# Machine-learning estimates for possibly hypothetical materials

Task: estimate the ML-r2SCAN+U and HSE06 result for NiSn2O5 [Pm].
Answer: static dielectric constant ε0 10.9

Q: What does ML-HSE06 give for YTbN2 [P21/c]?
A: The static dielectric constant ε0 is 46.7.